AgAl2Se3I (Cm); ML-r2SCAN+rVV10 shifted to the HSE06 gap; lowest photon energy with direct absorption coefficient α_dir ≥ 10 μm⁻¹ 4.23 eV
Rb2SrCl4 (I4/mmm); ML-r2SCAN+rVV10 shifted to the HSE06 gap; lowest photon energy with direct absorption coefficient α_dir ≥ 10 μm⁻¹ 7.06 eV
BiSeBr (P3m1); ML-r2SCAN+rVV10 shifted to the HSE06 gap; lowest photon energy with direct absorption coefficient α_dir ≥ 10 μm⁻¹ 2.80 eV
Bi3Sb2Te3S3Br3O15 (P4/nmm); ML-r2SCAN shifted to the HSE06 gap + SOC; lowest photon energy with direct absorption coefficient α_dir ≥ 10 μm⁻¹ 3.06 eV
K2HgF4 (I4/mmm); ML-r2SCAN shifted to the HSE06 gap; lowest photon energy with direct absorption coefficient α_dir ≥ 10 μm⁻¹ 5.61 eV
PbCuF4 (I4/mcm); ML-r2SCAN shifted to the HSE06 gap; lowest photon energy with direct absorption coefficient α_dir ≥ 10 μm⁻¹ 4.79 eV
TlIn7S8Br7F (I4/mmm); ML-r2SCAN+rVV10 shifted to the HSE06 gap; lowest photon energy with direct absorption coefficient α_dir ≥ 10 μm⁻¹ 3.32 eV
Li8N2Te (I4_1md); ML-r2SCAN shifted to the HSE06 gap; lowest photon energy with direct absorption coefficient α_dir ≥ 10 μm⁻¹ 3.94 eV
Cs4CuP2Se8 (P2_1/c); ML-r2SCAN+rVV10 shifted to the HSE06 gap; lowest photon energy with direct absorption coefficient α_dir ≥ 10 μm⁻¹ 2.60 eV
SbPO2Br6 (P2_1/c); ML-r2SCAN+rVV10 shifted to the HSE06 gap; lowest photon energy with direct absorption coefficient α_dir ≥ 10 μm⁻¹ 3.49 eV
C15H19NO5 (P-1); ML-r2SCAN+rVV10 shifted to the HSE06 gap; lowest photon energy with direct absorption coefficient α_dir ≥ 10 μm⁻¹ 4.04 eV
Na2PaTaN4 (P2/m); ML-r2SCAN shifted to the HSE06 gap; lowest photon energy with direct absorption coefficient α_dir ≥ 10 μm⁻¹ 3.24 eV
C16H16N4O6S2 (P2_1/c); ML-r2SCAN+rVV10 shifted to the HSE06 gap; lowest photon energy with direct absorption coefficient α_dir ≥ 10 μm⁻¹ 3.62 eV
Na2MgGeCl6 (C2/m); ML-r2SCAN+rVV10 shifted to the HSE06 gap; lowest photon energy with direct absorption coefficient α_dir ≥ 10 μm⁻¹ 4.71 eV
Na3BiPu2Se6 (C2/m); ML-r2SCAN shifted to the HSE06 gap; lowest photon energy with direct absorption coefficient α_dir ≥ 10 μm⁻¹ 3.48 eV
C8H6HgN3 (P2_1/c); ML-r2SCAN+rVV10 shifted to the HSE06 gap; lowest photon energy with direct absorption coefficient α_dir ≥ 10 μm⁻¹ 3.83 eV